Formula	Theory	Remark	E<sub>c</sub> − E<sub>F</sub> at the interface [eV]
Pm-3m YPt3(100) on C2/m SrBi2O4(100), fit 2	ML-r²SCAN+rVV10 with HSE06 band edges	this method failed a lab check	0.87
Pm-3m YAg(110) on Pm-3m Ca3PN(100)	ML-r²SCAN+rVV10 with HSE06 band edges	this method failed a lab check	0.83
Fd-3m YPt2(100) on C2/c GdNbO4(110)	ML-r²SCAN+rVV10 with HSE06 band edges	this method failed a lab check; 4f levels left out	1.11
cubic HfN(100)/tetragonal SrWO<sub>4</sub>(001) interface	ML-r²SCAN+rVV10 with HSE06 band edges	this method failed a lab check	0.63
cubic ZrN(100)/hexagonal BeO(11-20) interface	ML-r²SCAN+rVV10 with HSE06 band edges	this method failed a lab check	3.96
cubic NiMnSb(111)/trigonal SrSb<sub>2</sub>O<sub>6</sub>(10-11) interface	ML-r²SCAN+rVV10 with HSE06 band edges	this method failed a lab check	0.73
rutile IrO<sub>2</sub>(100)/orthorhombic Si<sub>2</sub>CN<sub>4</sub>(100) interface	ML-r²SCAN+rVV10 with HSE06 band edges	this method failed a lab check	4.16
bcc K(110)/cubic BaS(100) interface	ML-r²SCAN+rVV10 with HSE06 band edges	this method failed a lab check	0.08
cubic ScPd<sub>3</sub>(111)/rhombohedral NaBiO<sub>3</sub>(0001) interface	ML-r²SCAN+rVV10 with HSE06 band edges	this method failed a lab check	-0.77
tetragonal Ti<sub>3</sub>Ge(110)/orthorhombic RbO(011) interface	ML-r²SCAN+rVV10 with HSE06 band edges	this method failed a lab check	2.13
Fm-3m Co2MnSi(110) on I41/amd TiO2(112)	ML-r²SCAN+rVV10 with HSE06 band edges	this method failed a lab check	0.30
B2 HoMg(111)/X<sub>1</sub>-La<sub>2</sub>SiO<sub>5</sub>(010) interface	ML-r²SCAN+rVV10 with HSE06 band edges	this method failed a lab check; 4f levels left out	1.25
rhombohedral Pt<sub>3</sub>Te<sub>4</sub>(0001)/orthorhombic PtO<sub>2</sub>(110) interface	ML-r²SCAN+rVV10 with HSE06 band edges	this method failed a lab check	0.81
cubic SrMg(100)/cubic PbS(100) interface	ML-r²SCAN+rVV10 with HSE06 band edges	this method failed a lab check	-0.12
L12 NbIr<sub>3</sub>(110)/perovskite CaSnO<sub>3</sub>(001) interface, coincidence cell 2	ML-r²SCAN+rVV10 with HSE06 band edges	this method failed a lab check	0.83
I4/mmm In(101) on R-3m NaHoS2(0001)	ML-r²SCAN+rVV10 with HSE06 band edges	this method failed a lab check; 4f levels left out	1.38
cubic LaMg(100)/rhombohedral Sb<sub>2</sub>Te<sub>3</sub>(0001) interface	ML-r²SCAN+rVV10 with HSE06 band edges	this method failed a lab check	-0.05
orthorhombic PtGe(101)/rhombohedral Bi<sub>2</sub>Te<sub>3</sub>(0001) interface	ML-r²SCAN+rVV10 with HSE06 band edges	this method failed a lab check	-0.64
rock-salt PaN(111)/rhombohedral ZrCl<sub>2</sub>(0001) interface	ML-r²SCAN+rVV10 with HSE06 band edges	this method failed a lab check	0.59
tetragonal VNi<sub>3</sub>(001)/cubic BaZrO<sub>3</sub>(100) interface	ML-r²SCAN+rVV10 with HSE06 band edges	this method failed a lab check	0.99
fcc Au(100)/spinel MgIn<sub>2</sub>S<sub>4</sub>(100) interface	ML-r²SCAN+rVV10 with HSE06 band edges	this method failed a lab check	0.42
orthorhombic AuSn<sub>4</sub>(010)/cubic GaSb(100) interface	ML-r²SCAN+rVV10 with HSE06 band edges	this method failed a lab check	0.61
orthorhombic HfSi(110)/cubic CdSe(110) interface	ML-r²SCAN+rVV10 with HSE06 band edges	this method failed a lab check	-0.16
cubic TaN(100)/orthorhombic SrSi<sub>6</sub>N<sub>8</sub>(100) interface	ML-r²SCAN+rVV10 with HSE06 band edges	this method failed a lab check	1.96